- cubic In3YSb2P2 (P-43m): ML-r2SCAN phonon contribution to the Helmholtz free energy (T = 200 K) -2.8 meV per atom
- monoclinic K2Te9Mo3Se9 (P2_1): ML-r2SCAN phonon contribution to the Helmholtz free energy (T = 200 K) -12.6 meV per atom
- triclinic MgCu7GePd2Pt (P1): ML-r2SCAN phonon contribution to the Helmholtz free energy (T = 200 K) 4.8 meV per atom
- orthorhombic InTi3O (Cmcm): ML-r2SCAN phonon contribution to the Helmholtz free energy (T = 200 K) 32.3 meV per atom
- Na3NbO4 (C2/c): ML-r2SCAN phonon contribution to the Helmholtz free energy (T = 200 K) 48.7 meV per atom
- tetragonal Cu2Ni5V (I4/mmm): ML-r2SCAN phonon contribution to the Helmholtz free energy (T = 200 K) 22.1 meV per atom
- hexagonal MgY3BTe7 (P6_3): ML-r2SCAN phonon contribution to the Helmholtz free energy (T = 200 K) -6.0 meV per atom
- orthorhombic Tl2Y6S (Pmmm): ML-r2SCAN phonon contribution to the Helmholtz free energy (T = 200 K) -12.4 meV per atom
- monoclinic Bi2SO5 (Pc): ML-r2SCAN phonon contribution to the Helmholtz free energy (T = 200 K) 45.8 meV per atom
- tetragonal SnMgCu2S4 (I-42m): ML-r2SCAN phonon contribution to the Helmholtz free energy (T = 200 K) 16.3 meV per atom
- Y3In6Ge8Ir6Pt (Amm2): ML-r2SCAN phonon contribution to the Helmholtz free energy (T = 200 K) -3.0 meV per atom
- hexagonal Ba9Si18Ge2P12 (P-6m2): ML-r2SCAN phonon contribution to the Helmholtz free energy (T = 200 K) 23.3 meV per atom
- monoclinic AuYBaTe3 (P2_1/m): ML-r2SCAN+rVV10 phonon contribution to the Helmholtz free energy (T = 200 K) -25.9 meV per atom
- trigonal Zn2Cu2Ba3As4 (P-3m1): ML-r2SCAN phonon contribution to the Helmholtz free energy (T = 200 K) -8.7 meV per atom
- RhAl5 (P6322): ML-r2SCAN phonon contribution to the Helmholtz free energy (T = 200 K) 32.3 meV per atom
- orthorhombic CoCs2AsO4 (Cmc2_1): ML-r2SCAN+U phonon contribution to the Helmholtz free energy (T = 200 K) 25.5 meV per atom
- Ca2CoGeO6 (P21/c): ML-r2SCAN+U phonon contribution to the Helmholtz free energy (T = 200 K) 59.7 meV per atom
- cubic UNiBa2O6 (Fm-3m): ML-r2SCAN+U phonon contribution to the Helmholtz free energy (T = 200 K) 33.2 meV per atom
- orthorhombic Hg4Te3S (Pmn2_1): ML-r2SCAN+rVV10 phonon contribution to the Helmholtz free energy (T = 200 K) -35.2 meV per atom
- orthorhombic Mn2Ge2TeSeS2 (Pmc2_1): ML-r2SCAN+rVV10 phonon contribution to the Helmholtz free energy (T = 200 K) 2.3 meV per atom
- triclinic TlKF3 (P-1): ML-r2SCAN phonon contribution to the Helmholtz free energy (T = 200 K) 3.0 meV per atom
- monoclinic Sr3P2 (C2/m): ML-r2SCAN+rVV10 phonon contribution to the Helmholtz free energy (T = 200 K) -1.5 meV per atom
- orthorhombic SnPdTe (Pca2_1): ML-r2SCAN phonon contribution to the Helmholtz free energy (T = 200 K) -7.0 meV per atom
- cubic Al3Na4Si3O12H (P-43n): ML-r2SCAN phonon contribution to the Helmholtz free energy (T = 200 K) 82.4 meV per atom